Output of a DFT surrogate for materials that may not exist (not simulated directly):

With ML-r2SCAN+rVV10, we obtain for C4 I2 O4 Ru1 (space group C2/c) an average electron effective mass of 3.5 m0.
With ML-r2SCAN+rVV10, we obtain for H6 In1 N1 O6 P2 (space group P63mc) an average electron effective mass of 0.64 m0.
Calculations on CoAs3 (space group R-3) with ML-r2SCAN+rVV10 yield an average electron effective mass of 0.83 m0.
With ML-r2SCAN+U, we obtain for LaFe4O6 (space group Cmcm) an average electron effective mass of 13.1 m0.
With ML-r2SCAN, we obtain for MgCoIO6 (space group P312) an average electron effective mass of 1.66 m0.
With ML-r2SCAN+U, we obtain for CoAl2PuO8 (space group Cmmm) an average electron effective mass of 4.6 m0.
Calculations on Ge2 Ni1 O5 (space group Pmn21) with ML-r2SCAN+U yield an average electron effective mass of 0.33 m0.
Calculations on Ba1 Ca1 Se8 Si4 Sr8 (space group Pmn21) with ML-r2SCAN yield an average electron effective mass of 0.56 m0.
With ML-r2SCAN+rVV10, we obtain for S4 Si3 Te2 (space group P-43m) an average electron effective mass of 0.70 m0.
With ML-r2SCAN+rVV10, we obtain for Fr2LaYS4 (space group P2/m) an average electron effective mass of 0.55 m0.
Calculations on Y(OH)2Cl (space group P21/m) with ML-r2SCAN+rVV10 yield an average electron effective mass of 1.08 m0.
Calculations on Cd2 Po2 Rb2 S1 (space group C2/m) with ML-r2SCAN+rVV10 yield an average electron effective mass of 0.178 m0.
With ML-r2SCAN+U, we obtain for Fe4 Mn2 O12 Rh1 (space group P1) an average electron effective mass of 5.5 m0.
With ML-r2SCAN, without spin-orbit coupling, over all directions, we obtain for Cl3 Tl1 (space group R-3c) an average electron effective mass of 0.37 m0.
Calculations on Mg2ZrV2O6 (space group P21) with ML-r2SCAN+U yield an average electron effective mass of 2.8 m0.
With ML-r2SCAN+rVV10, we obtain for Ba3AlS4Cl (space group P-1) an average electron effective mass of 0.86 m0.
Calculations on F8 Li2 Zn3 (space group C2/m) with ML-r2SCAN yield an average electron effective mass of 0.57 m0.
With ML-r2SCAN, we obtain for O48 Te15 U1 (space group R-3) an average electron effective mass of 0.70 m0.
With ML-r2SCAN, we obtain for Al3 H6 O14 Rb1 S2 (space group R-3m) an average electron effective mass of 0.50 m0.
With ML-r2SCAN, we obtain for F5 Ga1 Zn1 (space group P-1) an average electron effective mass of 0.48 m0.
Calculations on O10 Pu4 Zr1 (space group R-3m) with ML-r2SCAN yield an average electron effective mass of 7.3 m0.
Calculations on SbFeO3 (space group P213) with ML-r2SCAN yield an average electron effective mass of 19.6 m0.
Calculations on AgCuPO4 (space group Pbca) with ML-r2SCAN yield an average electron effective mass of 21.0 m0.
Calculations on Cr2 In1 O12 Pu1 Sb2 (space group P42nm) with ML-r2SCAN+U yield an average electron effective mass of 18.3 m0.
With ML-r2SCAN+rVV10, we obtain for C7H7I3O (space group P21/c) an average electron effective mass of 3.2 m0.
With ML-r2SCAN, we obtain for TlCaIrH6 (space group F-43m) an average electron effective mass of 0.52 m0.
With ML-r2SCAN+U, we obtain for Na2SrCoO4 (space group I-42m) an average electron effective mass of 10.9 m0.
Calculations on Li6 Na1 O6 Ta1 (space group I-4m2) with ML-r2SCAN yield an average electron effective mass of 1.46 m0.
Calculations on F3 O13 Sn8 (space group P-1) with ML-r2SCAN+U yield an average electron effective mass of 0.64 m0.
Calculations on C10H17N3PbS2 (space group P-1) with ML-r2SCAN+rVV10 yield an average electron effective mass of 2.16 m0.
Calculations on Ca1 Cs1 Fr1 H4 (space group I4mm) with ML-r2SCAN yield an average electron effective mass of 0.66 m0.
Calculations on Cl6 Cr1 Na1 Rb2 (space group P-1) with ML-r2SCAN+U+rVV10 yield an average electron effective mass of 3.1 m0.